Output of a DFT surrogate (not first-principles results):

We ran ML-HSE06+SOC on Cd0.125Zn0.875O/Mg0.375Zn0.625O on GaN(10−10) (remark: this method failed a lab check) and found that its conduction band discontinuity ΔEc (positive if higher in the second layer) is 0.77 eV.
When a GaSb/Al0.1875In0.8125As heterostructure on a (001) InAs0.5P0.5 substrate is calculated with ML-HSE06+SOC (remark: this method failed a lab check), the conduction band discontinuity ΔEc (positive if higher in the second layer) is -0.76 eV.
We ran ML-HSE06+SOC on a Ga0.6875In0.3125As/Al0.5Ga0.5As0.625Sb0.375 heterostructure on a (001) InP substrate (remark: this method failed a lab check) and found that its conduction band discontinuity ΔEc (positive if higher in the second layer) is 0.84 eV.
When a Zn0.875Mg0.125O/Ga0.4375Al0.5625N heterostructure on a (0001) GaN substrate is calculated with ML-HSE06+SOC (remark: this method failed a lab check), the conduction band discontinuity ΔEc (positive if higher in the second layer) is 0.87 eV.
We ran ML-HSE06+SOC on GaAs0.6875Sb0.3125/Si0.03125Ge0.96875 on Ge(110) (remark: this method failed a lab check) and found that its conduction band discontinuity ΔEc (positive if higher in the second layer) is -0.08 eV.
We ran ML-HSE06+SOC on Zn0.6875Cd0.3125S0.75Se0.25/In0.5Al0.4375Ga0.0625P on GaAs(110) (remark: this method failed a lab check) and found that its conduction band discontinuity ΔEc (positive if higher in the second layer) is 0.37 eV.
When an In0.9375Al0.0625As0.3125P0.6875/In0.125Al0.5625Ga0.3125As0.4375Sb0.5625 heterostructure on a (001) InP substrate is calculated with ML-HSE06+SOC (remark: this method failed a lab check), the conduction band discontinuity ΔEc (positive if higher in the second layer) is 0.78 eV.
When ZnS0.5Te0.5/AlAs0.5Sb0.5 on GaAs(001) is calculated with ML-HSE06+SOC (remark: this method failed a lab check), the conduction band discontinuity ΔEc (positive if higher in the second layer) is -0.30 eV.
When an In0.375Al0.625As0.875P0.125/Ga0.4375In0.5625As heterostructure on a (001) In0.375Al0.625As substrate is calculated with ML-HSE06+SOC (remark: this method failed a lab check), the conduction band discontinuity ΔEc (positive if higher in the second layer) is -0.78 eV.
When Zn0.25Cd0.75S0.5Te0.5/In0.6875Al0.3125As on In0.75Al0.25As(001) is calculated with ML-HSE06+SOC (remark: this method failed a lab check), the conduction band discontinuity ΔEc (positive if higher in the second layer) is -0.17 eV.
When an AlSb0.375As0.625/InP0.75As0.25 heterostructure on a (001) AlSb substrate is calculated with ML-HSE06+SOC (remark: this method failed a lab check), the conduction band discontinuity ΔEc (positive if higher in the second layer) is -0.62 eV.
We ran ML-HSE06+SOC on a Mg0.8125Hg0.1875Te/Mg0.125Cd0.875Te heterostructure on a (001) CdTe substrate (remark: this method failed a lab check) and found that its conduction band discontinuity ΔEc (positive if higher in the second layer) is -0.31 eV.
We ran ML-HSE06+SOC on a Cd0.9375Zn0.0625Se/GaSb0.75As0.25 heterostructure on a (001) InP substrate (remark: this method failed a lab check) and found that its conduction band discontinuity ΔEc (positive if higher in the second layer) is 0.64 eV.
We ran ML-HSE06+SOC on an InAs/In0.5Al0.25Ga0.25As heterostructure on a (001) In0.9375Ga0.0625P substrate (remark: this method failed a lab check) and found that its conduction band discontinuity ΔEc (positive if higher in the second layer) is 0.43 eV.
When AlSb/InAs0.75Sb0.25 on GaP(110) is calculated with ML-HSE06+SOC (remark: this method failed a lab check), the conduction band discontinuity ΔEc (positive if higher in the second layer) is -0.28 eV.
We ran ML-HSE06+SOC on InAs/MgS0.25Se0.75 on InP(001) (remark: this method failed a lab check) and found that its conduction band discontinuity ΔEc (positive if higher in the second layer) is 1.25 eV.